# Properties predicted by machine learning for materials that may not exist (not first-principles results)

[ML-r²SCAN] InTi4S8 in F-43m: ΔEf = -1.42 eV/atom
[ML-GGA-PBEsol] HfTiMoRh in F-43m: ΔEf = -0.46 eV/atom